Estimated by a model fitted to DFT

estimated r2SCAN+rVV10 predicts that Pd4Se(110) grown on Ho2O2Se(01-11) (remark: this method failed a lab check: work of separation) has a work of separation of 1.5 J/m².
estimated r2SCAN+rVV10 gives Pt6Si5(001) grown on Ti2C(100) a work of separation of 3.5 J/m².
estimated r2SCAN+rVV10 gives P63/mmc Hf(10-11) on R32 Ni3Se2(11-20) a work of separation of 4.3 J/m².
estimated r2SCAN+rVV10 gives Cu3Au(111) on molybdenum disilicide-structured WSi2(001) (remark: this method has passed no lab check, and failed one on pairs that react) a work of separation of 3 J/m².
estimated r2SCAN+rVV10 gives Y(0001) on SrMoO3(110) (cubic perovskite structure) (remark: this method has passed no lab check, and failed one on pairs that react) a work of separation of 3 J/m².
estimated r2SCAN+rVV10 gives P6/mmm YbSi2(11-20) on Pmmn Cu3Al(021) a work of separation of 2 J/m².
estimated r2SCAN+rVV10 predicts that B13C2(0001) grown on HfSe2(0001) (remark: this method failed a lab check: work of separation) has a work of separation of 0.7 J/m².
estimated r2SCAN+rVV10 predicts that TiRu(110) grown on NaScO2(10-14) (remark: this method failed a lab check: work of separation) has a work of separation of 1.4 J/m².